Surrogate-model predictions for materials that may not exist (not first-principles results):

Calculations on Ca5Mn2N6 (C2/c) with ML-r2SCAN yield a predicted energy band gap of 0.32 eV.

With ML-r²SCAN with HSE06 band edges, we obtain for InP (001) with a RhPb₂ overlayer (remark: this method failed a lab check) a ΦBn of 0.43 eV.

Calculations on NbKAs₂S₇ (No. 5) with ML-r²SCAN and HSE06 yield a static k value of 11.5.

Calculations on TlKSbF₅ (No. 63) with ML-r2SCAN yield a hole effective mass mh* of 4.4 m_0.